Surrogate-model predictions

compound  system  theory  migration barrier [eV]
zinc-blende cadmium telluride  Te-vacancy-assisted migration of Te-site I, charge state +3  ML-estimated r²SCAN  1.29